Surrogate-model predictions

With ML-r²SCAN+rVV10, we obtain for the body-centered cubic niobium(110)/hexagonal copper(II) sulfide (0001) interface an interface separation energy of 4.22 J/m2.
With ML-r²SCAN+rVV10, we obtain for the tetragonal trinickel phosphide (110)/tetragonal Ba2ZnN2(001) interface (remark: this method failed a lab check: work of separation) an interface separation energy of 1.17 J/m2.
Calculations on P6/mmm YCo5(0001) on P63/mmc BN(0001) with ML-r²SCAN+rVV10 (remark: this method failed a lab check: work of separation) yield an interface separation energy of 0.95 J/m2.
Calculations on the hexagonal zinc oxide (10-10)/tetragonal barium hydride iodide (001) interface with ML-r²SCAN+rVV10 yield an interface separation energy of 0.38 J/m2.
With ML-r²SCAN+rVV10, we obtain for the H-phase Ti2AlN(0001)/orthorhombic BaCu2S2(101) interface (remark: this method failed a lab check: work of separation) an interface separation energy of 3.02 J/m2.
With ML-r²SCAN+rVV10, we obtain for the tetragonal bismuth oxyselenide (112)/trigonal zirconium diselenide (0001) interface an interface separation energy of 0.36 J/m2.
With ML-r²SCAN+rVV10, we obtain for the hexagonal Ru2B3(10-12)/face-centered cubic lead(111) interface an interface separation energy of 2.2 J/m2.
With ML-r²SCAN+rVV10, we obtain for the cubic Sc3InN(100)/cubic scandium oxide (100) interface (remark: this method failed a lab check: work of separation) an interface separation energy of 1.65 J/m2.
With ML-r²SCAN+rVV10, we obtain for P63/mmc ScTe(10-10) on Fm-3m Ir(100) an interface separation energy of 2.65 J/m2.
Calculations on Pm-3m Ni3Ge(110) on P-62m Pt2Ge(10-10) with ML-r²SCAN+rVV10 yield an interface separation energy of 3.87 J/m2.
Calculations on the cubic V3Sn(100)/monoclinic Pd7Se2(001) interface with ML-r²SCAN+rVV10 yield an interface separation energy of 3.8 J/m2.
With ML-r²SCAN+rVV10, we obtain for the hexagonal niobium nitride (10-10)/rhombohedral double perovskite Ba2BiSbO6(11-20) interface (remark: this method failed a lab check: work of separation) an interface separation energy of 1 J/m2.
Calculations on Fm-3m Co2FeGa(100) on Pnnm OsAs2(010) with ML-r²SCAN+rVV10 (remark: this method failed a lab check: work of separation) yield an interface separation energy of 2.79 J/m2.
Calculations on the face-centered cubic platinum(111)/MgAgAs-type HoAuSn(110) interface with ML-r²SCAN+rVV10 (remark: this method failed a lab check: work of separation) yield an interface separation energy of 3.61 J/m2.
Calculations on Fd-3m Ti2C(100) on P213 FeSi(100) with ML-r²SCAN+rVV10 (remark: this method failed a lab check: work of separation) yield an interface separation energy of 4.46 J/m2.
With ML-r²SCAN+rVV10, we obtain for the orthorhombic CaTi2O4(001)/hexagonal cobalt(10-11) interface an interface separation energy of 2.47 J/m2.
Calculations on Pm-3m YMg(100) on P-62m Pd2Ge(10-10) with ML-r²SCAN+rVV10 yield an interface separation energy of 3.45 J/m2.
Calculations on the B32 LiGa(100)/cubic Ca3SnO(100) interface with ML-r²SCAN+rVV10 (remark: this method failed a lab check: work of separation) yield an interface separation energy of 1 J/m2.
Calculations on the rhombohedral Ba3As2O8(0001)/cubic lead sulfide (100) interface with ML-r²SCAN+rVV10 yield an interface separation energy of 0.41 J/m2.
Calculations on Cu3Au(111) deposited on Al-terminated aluminum diboride (0001) (aluminium diboride type) with ML-r²SCAN+rVV10 (remark: this method has passed no lab check, and failed one on pairs that react) yield a work of interfacial separation per unit area of 3.09 J/m2.
Calculations on the tetragonal molybdenum disilicide (101)/hexagonal PtSn(10-10) interface with ML-r²SCAN+rVV10 yield an interface separation energy of 2.32 J/m2.
Calculations on the tetragonal diiron boride (211)/tetragonal MnPd(001) interface with ML-r²SCAN+rVV10 yield an interface separation energy of 4.15 J/m2.
With ML-r²SCAN+rVV10, we obtain for Bi(0001) on YVO4(110) (zircon structure) (remark: this method failed a lab check: a work of adhesion's change between two substrates) a work of interfacial separation per unit area of 0.29 J/m2.
With ML-r²SCAN+rVV10, we obtain for I-43d Y2C3(110) on Fm-3m Ag(110) an interface separation energy of 1.97 J/m2.